Rough figures, taken from calculations and perturbed at random

Compound, Symmetry, System, Functional, Remark, Result
HfO2, Pca21, Sr-on-Hf substitution and the Al_Hf substitutional defect on neighbouring sites, approximate HSE06, the host may rearrange around Al_Hf–Sr_Hf(0); the host may rearrange around Al_Hf–Sr_Hf(-1), transition level above valence band (0/-1) 0.86 eV
Rh, Fm-3m, "vacancy-mediated Ni diffusion, fcc, on Rh's site, paired with a vacancy of Rh", approximate r2SCAN, -, migration barrier (in all three dimensions) 1.15 eV
zinc-blende GaAs, -, nearest-neighbor pair of a vacant As site and Mg at a Ga site, approximate HSE06, -, "0/-1 level, VBM-referenced 0.9 eV"
diamond-cubic Ge, -, Bi_Ge-V_Ge complex, approximate HSE06, -, ε(-1/-2) above the valence band maximum 0 eV
wurtzite AlN, -, C on N's site next to Hf on Al's site, approximate HSE06, -, binding energy of the pair in charge state +3 -0.11 eV
α-quartz SiO2, -, Al_Si-C_O pair, approximate HSE06, -, binding energy of the complex formed via Al_Si(-1) + C_O(+2) → Al_Si–C_O(+1) 2.65 eV
3C-SiC, F-43m, Al-on-Si substitution and a single N atom replacing C on neighbouring sites, approximate HSE06, Al_Si(0) may not be converged, charge-neutral pair binding energy 2.51 eV
α-Al2O3, R-3c, C_O-V_O pair, approximate HSE06, the host may rearrange around C_O–v_O(-2), energy of the -1/-2 transition below the conduction band bottom 2.81 eV
ZrO2, P42/nmc, "diffusing H interstitials with charge +1, tetragonal", approximate HSE06, -, rate-limiting migration barrier (in all three dimensions) 0.19 eV
beta-Ga2O3, C2/m, Li-on-Ga substitution adjacent to a vacancy left by a missing O atom, approximate HSE06, -, reaction energy gain for Li_Ga(0) + v_O(+2) → Li_Ga–v_O(+2) 0.86 eV
cubic BN, -, complex of a carbon atom occupying a boron site and a V_N vacancy, approximate HSE06, C_B–v_N can rearrange into a lower defect, CBM-referenced depth of ε(+1/0) 1.95 eV
MgO, Fm-3m, "interstitial F diffusion, rock-salt, charge -1", approximate r2SCAN, -, hopping barrier for long-range diffusion (in all three dimensions) 1.49 eV
2H-MoS2, -, C_S-V_Mo pair, approximate HSE06, C_S–v_Mo can rearrange into a lower defect, binding energy (positive if they attract) (C_S(0) + v_Mo(-1) → C_S–v_Mo(-1)) 2.07 eV
wurtzite GaN, -, Mn occupying one Ga site and interstitial F on neighbouring sites, approximate HSE06, Mn_Ga–F_i can rearrange into a lower defect; F_i can rearrange into a lower defect, binding energy (positive if they attract) (Fermi level at the conduction band's bottom) 0.03 eV
diamond cubic Si, Fd-3m, Sn on Si's site next to Te on Si's site, approximate HSE06, -, location of ε(+2/+1) above the valence band edge 0.86 eV
zinc-blende CdTe, -, single Te vacancy and one P atom in place of a host Te atom on neighbouring sites, approximate HSE06, -, neutral binding energy 1.26 eV
wurtzite ZnO, -, "Br_int, q = -1", approximate HSE06, -, migration barrier (in all three dimensions) 0.68 eV
beta-Si3N4, P63/m, O on N's site next to interstitial O, approximate HSE06, the host may rearrange around O_i(-2), binding energy (attraction positive) for O_N(+1) + O_i(-2) → O_N–O_i(-1) 2.92 eV
"hafnon, HfSiO4", -, Al on Si's site next to Ti on Hf's site, approximate HSE06, -, binding energy (positive if they attract) (Al_Si(+1) + Ti_Hf(+1) → Al_Si–Ti_Hf(+2)) 0.64 eV
HfZrO4, Pc, "one F atom in place of a host O atom paired with substitutional C on the O site at nearest-neighbour distance, an ordered alloy", approximate HSE06, -, binding energy with the Fermi level at the conduction band's bottom -0.17 eV
rutile GeO2, P42/mnm, one H atom in an interstitial position as a nearest neighbour of an extra H atom between lattice sites, approximate HSE06, -, binding energy with pair and constituents neutral -0.36 eV
"crystalline InGaZnO4, with Ga and Zn ordered in rows", -, single O interstitial adjacent to Mg substituting for Zn, approximate HSE06, -, binding energy (Fermi level at mid-gap) -0.42 eV
hcp Ti, -, F atom at an interstitial site, approximate r2SCAN, -, hopping barrier for long-range diffusion (in all three dimensions) 1.31 eV
A-La2O3, -, substitutional Hf on the La sublattice beside Al substituting for La, approximate HSE06, a level of Hf_La(0) may be missing, binding energy (positive if they attract) (Al_La(-1) + Hf_La(0) → Al_La–Hf_La(-1)) 0.46 eV